Output of a DFT surrogate for known or invented materials.

Formula	Space group	Theory	Electron band mass [m_0]
Fr3SeO4F	Pn-3	ML-r2SCAN	0.4
Y-Nb-Ni-Sn compound YNbNi2Sn2	Pmn2_1	ML-r2SCAN	0.8